Estimates from a network trained on simulations for known or invented materials

When Na5CoH8 in Cmmm is calculated with ML-HSE06 hybrid DFT, the predicted bandgap energy is 3.8 eV.
When tetragonal AgScPo3SeS7 in P42/m is calculated with ML-HSE06 hybrid DFT, the predicted bandgap energy is 1.1 eV.
We ran ML-HSE06 hybrid DFT on C14H10Cl3IO4 in C2 and found that its predicted bandgap energy is 4.2 eV.
We ran ML-HSE06 hybrid DFT on NaNi(VO4)2 in R-3 and found that its predicted bandgap energy is 1.9 eV.
When monoclinic Nb2Mg2O7 in C2/m is calculated with an ML model of an optimally tuned hybrid, the predicted bandgap energy is 6.1 eV.
When tetragonal BaZnCu2S4 in I-4 is calculated with ML-HSE06+D3, the predicted bandgap energy is 0.0 eV.
When Ca8Ge7SiO24 in C2/c is calculated with ML-HSE06 hybrid DFT, the predicted bandgap energy is 4.4 eV.
When monoclinic Al2Ta2Ca4RaO13 in P21 is calculated with ML-HSE06 hybrid DFT, the predicted bandgap energy is 5.3 eV.
When triclinic ordered Cs1.5Na0.5PuSeS2 in P-1 is calculated with ML-HSE06 hybrid DFT, the predicted bandgap energy is 1.3 eV.
We ran ML-HSE06 hybrid DFT on SrHfTi2O7 in I-4m2 and found that its predicted bandgap energy is 3.6 eV.
We ran ML-HSE06 with spin-orbit coupling on triclinic SbAsS3 in P-1 and found that its predicted bandgap energy is 2.2 eV.
We ran ML-HSE06 hybrid DFT on monoclinic TiIn2CaO6 in C2/c and found that its predicted bandgap energy is 3.9 eV.